Note: every value here is a machine-learned estimate of the named method's result; none was calculated or measured. Some random noise has been added.

If ML-predicted DFT-r2SCAN is used for a single S atom replacing Si at the interface between YAu (relaxed from COD 1510318) and Si(110) (remark: an idealized interface), the resulting minimum segregation energy (interface minus semiconductor interior, at the most favourable site) is -3.4 eV.
The entry for a vacancy whose nearest neighbours include one Bi and one Al in Ge records the ML-predicted DFT-HSE06 total binding energy (neutral cluster relative to all its separate neutral parts, positive if bound) as about 2.42 eV.
For the complex formed by tin at a substitutional site and iron at a substitutional site in Si-I, the E_bind (neutral pair from neutral constituents, positive = bound) expected from ML-predicted DFT-HSE06 is 0.12 eV.
Property: interfacial dopant segregation energy; system: the Au_i defect placed at the Yb-on-Si(110) interface (remark: an idealized interface); ML-predicted DFT-r2SCAN value: -4.3 eV.
For a defect pair of chromium in an interstitial position and a substitutional hafnium impurity at the aluminum site (Cr_i–Hf_Al) in alpha-aluminum(III) oxide, we find the ML-predicted DFT-HSE06 binding energy (positive if they attract) (between neutral defects) to be 0.83 eV.
This section concerns Na substituting for Al next to Pd substituting for Al in AlAs, whose pair binding energy (neutral defects, energy cost of separating the pair) in ML-predicted DFT-HSE06 is 0.4 eV.
In the ML-predicted DFT-r2SCAN description of the Pb(001)-on-MnP-structured NiSi(011) interface carrying 7.1e14 C atoms per square centimetre (remark: not checked against measurements), the work of separation after relaxation is about 0.7 J/m2.
The ML-predicted DFT-r2SCAN result for the impurity-modified work of separation of an interface holding O at an areal density of 9.7 nm^-2 between Pb(001) and MnP-structured NiSi(111) (remark: not checked against measurements) is 0.2 J/m2.
Method: ML-predicted DFT-r2SCAN; property: relaxed work of adhesion; structure: Ru(0001) bonded to C-ended ζ-Fe2N-structured W₂C(110) with an amount of Al equivalent to 0.16 ML in between (remark: not checked against measurements); value: 3.36 J/m2.
